Estimates for ideal, clean interfaces

ML-r2SCAN+rVV10 predicts that a film of B₆As (01-12) on Sr₂ZnN₂ (110) has a work of interfacial separation of 1.97 J/m^2.
ML-r2SCAN+rVV10 gives Ta (110) deposited on TiAl-terminated Ti₃AlC (001) (antiperovskite type) (remark: this method has passed no lab check, and failed one on pairs that react) a work of separation (WoS) of 3.58 J/m^2.
ML-r2SCAN+rVV10 gives a film of TiSi (001) on ZnCN₂ (110) (remark: this method failed a lab check: work of separation) a work of interfacial separation of 1.03 J/m^2.
ML-r2SCAN+rVV10 gives a film of SnO₂ (101) on SrMg₂Bi₂ (0001) a work of interfacial separation of 1.38 J/m^2.
ML-r2SCAN+rVV10 gives a film of Fe₃O₄ (100) on GaSb (100) (remark: this method failed a lab check: work of separation) a work of interfacial separation of 1.24 J/m^2.
ML-r2SCAN+rVV10 predicts that a film of Ta₂Ni (110) on MgCu₂ (111) has a work of interfacial separation of 4.45 J/m^2.
ML-r2SCAN+rVV10 gives a film of Sr₂NBr (10-14) on Li₂Se (110) a work of interfacial separation of 0.72 J/m^2.
ML-r2SCAN+rVV10 gives P4/nmm NdOBr(001) on P-3m1 SrZn2As2(10-11) a work of interfacial separation of 0.3 J/m^2.
ML-r2SCAN+rVV10 gives a film of SrPd₂ (100) on ZrMo₂ (100) a work of interfacial separation of 3.97 J/m^2.
ML-r2SCAN+rVV10 gives a film of PdGa (110) on YPd₃ (111) a work of interfacial separation of 2.93 J/m^2.
ML-r2SCAN+rVV10 gives a film of TaNi₂ (110) on hexagonal CdSe (11-20) (remark: this method failed a lab check: work of separation) a work of interfacial separation of 1.75 J/m^2.
ML-r2SCAN+rVV10 gives P4/mmm PdHg(101) on P4/mmm MnPt(101) a work of interfacial separation of 2.57 J/m^2.
ML-r2SCAN+rVV10 gives a film of CoGa (110) on YbPd (110) a work of interfacial separation of 2.44 J/m^2.
ML-r2SCAN+rVV10 gives Ni (001) deposited on B-terminated Mo₂B (001) (CuAl2 type) (remark: this method has passed no lab check, and failed one on pairs that react) a work of separation (WoS) of 4.52 J/m^2.
ML-r2SCAN+rVV10 gives a film of InSb (100) on Sc₂Se₃ (001) a work of interfacial separation of 0.56 J/m^2.
ML-r2SCAN+rVV10 predicts that Ta (110) deposited on B-terminated AlB₂ (0001) (aluminium diboride type) (remark: this method has passed no lab check, and failed one on pairs that react) has a work of separation (WoS) of 5.58 J/m^2.